Estimates from a network trained on simulations for real and hypothetical materials (not simulated directly)

melt-quenched amorphous As0.09Se0.91 by an ML model of a learned potential => density 4.1 g/cm³
amorphous Si84Fe16 oxide by an ML model of a learned potential => density 2.4 g/cm³